Estimates, from a fitted model

Columns: ML-estimated Poisson coefficient; ML-estimated compression modulus [GPa]; ML-estimated formation energy [eV/atom]; ML-estimated Debye temperature [K]; ML-estimated linear thermal expansion coefficient [10⁻⁶ K⁻¹]
ZnSb₅S₄IO₂₀: 0.25 33 -1.49 273 15.6
Ni₅C₂: 0.34 210 0.06 415 11.1
V₅NbC₆ [No. 12]: 0.21 290 -0.59 903 8.3
LiSO₂(PO₄) [No. 2]: 0.24 41 -2.09 451 20.8
Ba₄CrN₄O: 0.30 52 -1.33 229 16.0
IrI₄: 0.28 19 -0.15 115 25.7
TmNbO₄: 0.31 180 -3.46 428 8.6
Mg₃Sb₀.₁₉₉V₀.₇₉₆Bi₀.₉₉₅Te₀.₀₁ [No. 164]: 0.25 54 -0.22 255 16.9